Pd(100)/Sb2Te3 monolayer contact
functional: ML-r2SCAN+rVV10 with HSE06 band edges
remark: this method failed a lab check
electron barrier: 0.03 eV